Predictions of a model fitted to DFT for known or invented materials (not simulated directly):

ML-r2SCAN with spin–orbit coupling gives BaLi2Te2 (I4/mmm, tetragonal) a spin-splitting parameter α of the conduction band of 0.000 eV Å.
ML-r2SCAN with spin–orbit coupling gives Cs16KRb3Cl20 (Immm) a r²SCAN energy gap with spin-orbit interaction of 5.3 eV.
ML-r²SCAN gives Sr3AlGe3 (C2/m) an absorptive part ε_2 of the interband dielectric function averaged from 800 to 2500 nm of 15.
ML-DD-r2SCANH with spin-orbit coupling gives Al2GaFe6Ir3O18 (P3m1) a DD-r2SCANH minimum direct gap minus fundamental gap of 0.06 eV.
ML-r²SCAN gives Cr2CaC2 (I4/mmm, tetragonal) a hyperbolic window width of 0.00 eV.
ML-r2SCAN+rVV10 gives Ge6H6N4O2 (P-1, triclinic) an elastic stiffness C33 of 40 GPa.
ML-r²SCAN predicts that Sn2V8AlTi3 (Cmmm, orthorhombic) has a volume-normalized absorption cross section of a small nanosphere in water (700–1350 nm) of 4.3 μm²/μm³.
ML-r2SCAN with spin–orbit coupling gives FrAg3Te8W9Se12 (C2/m, monoclinic) a r²SCAN energy gap with spin-orbit interaction of 0.7 eV.
ML-r²SCAN predicts that GaZrAu2 (Fm-3m, cubic) has an imaginary part of the dielectric constant at a wavelength of 633 nm of 25.
ML-r2SCAN+rVV10 gives Th4CaTe5 (I4/m, tetragonal) an imaginary part of the interband dielectric function at 1.25 eV of 6.
ML-rev-vdW-DF2 predicts that Ga7AsTe20 (Cm, monoclinic) has a density of 5.7 g/cm^3.
ML-r2SCAN+rVV10 gives Ca3ZnP (P21/m) an elastic stiffness C44 of 22 GPa.
ML-r²SCAN gives ZnHgLi2F6 (Fm-3m, cubic) an energy separation between the two highest valence bands of 0.01 eV.
ML-r²SCAN predicts that YAu9Mn2 (P4/mmm, tetragonal) has an electrical resistivity times electron mean free path (ρ·λ) for transport along the best axis of 14 ×10⁻¹⁶ Ω m².
ML-r2SCAN+rVV10 predicts that BrCl2 (Amm2, orthorhombic) has a cell volume per atom of 30 Å^3/atom.
ML-r²SCAN gives Si4Hg3Rh (P4/mmm) an E_coh of 3.0 eV per atom.
ML-r2SCAN+U+rVV10 gives UNaRb2Br6 (P21/c, monoclinic) a spacing between the uppermost valence band and the next one of like spin of 0.00 eV.
ML-r2SCAN+rVV10 gives tetragonal GeO2(110)/tetragonal InGaAs2(112) [zincblende (110)] an interface dipole Δ of 1.3 eV.
ML-r²SCAN predicts that Ga4AuY5 (P4/mmm, tetragonal) has an average elastic wave velocity v_m of 2.5 km s⁻¹.
ML-r²SCAN gives IrEu2NaO6 (P21/c, monoclinic) a vibrational contribution to the free energy at 200 K of 43 meV per atom.
ML-r2SCAN+rVV10 predicts that melt-quenched amorphous 62.6TeO2–22.7P2O5–14.7HfO2 (mol%) (remark: a learned potential made the glass) has a ⟨CN_cation⟩ of 4.4.
ML-r²SCAN predicts that Hg2W (P-3m1) has an imaginary part of the interband dielectric function at 0.75 eV of 43.
ML-r²SCAN predicts that La2Pd6Se (R-3m) has a universal anisotropy index A^U of 0.8.
ML-r2SCAN+rVV10 gives Zn(0001) on KBr(110) (rock salt structure) (remark: this method failed a lab check) a work of adhesion (capped at twice the metal surface energy) of 0.34 J/m².